Approximate values from a learned model for real and hypothetical materials (not simulated directly):

* Mo(TaO4)F in P-1: ML-r2SCAN+U bulk modulus B 171 GPa
* LaSc2Ga7Ir4 in P-4m2: ML-r²SCAN bulk modulus B 133 GPa
* Ge2NiAs2S6 in P2_1/c: ML-r2SCAN+rVV10 bulk modulus B 19 GPa
* Sr6PdCa5 in Cmmm: ML-r²SCAN bulk modulus B 16 GPa
* PtAuAl in P-62m: ML-r²SCAN bulk modulus B 174 GPa
* Sr5Co2B6 in R-3m: ML-r²SCAN bulk modulus B 47 GPa
* Zr6CdSb2 in P-62m: ML-r²SCAN bulk modulus B 111 GPa
* RbTi2Te3P3O18 in P1: ML-r²SCAN bulk modulus B 41 GPa
* Li8TaSe6 in P-1: ML-r²SCAN bulk modulus B 36 GPa
* Ba2Ca2UH12 in Pm: ML-r²SCAN bulk modulus B 43 GPa
* SrMg4Ga in Cmcm: ML-r²SCAN bulk modulus B 35 GPa
* LaBO3 in Cmcm: ML-r²SCAN bulk modulus B 144 GPa